Approximate values from a learned model for real and hypothetical materials (not simulated directly).

| Formula | Space group | System | Functional | Remark | Result |
|---|---|---|---|---|---|
| TbInSiO<sub>5</sub> | Cmmm | - | ML-DFT-r2SCAN | without LO-TO splitting | top zone-centre optical mode 989 1/cm |
| Ta<sub>3</sub>N<sub>2</sub> | P321 | point defect Vac<sub>N</sub><sup>0</sup>, μ_N at the N-rich limit | ML-DFT-r2SCAN | - | defect formation energy 2.73 eV |
| Cs<sub>10</sub>K<sub>15</sub>Mn<sub>3</sub>Be<sub>2</sub>Cl<sub>40</sub> | P2<sub>1</sub>2<sub>1</sub>2<sub>1</sub> | - | ML-r2SCAN+rVV10 | - | predicted E<sub>g</sub> 0.45 eV |
| a-Ta<sub>12.4</sub>Ge<sub>8.9</sub>W<sub>7.5</sub>O<sub>71.2</sub> | - | - | ML-r2SCAN with HSE06's shift | a learned potential made the glass; this method failed a lab check | predicted Tauc band gap 4.35 eV |